ML-r2SCAN gives Sr2ScPd4Sn3 [P-4m2] an estimated energy band gap of 0.0 eV. ML-PBE0 gives Mg8Rh15AlO32 [R-3m] a high-frequency dielectric constant of 4.9.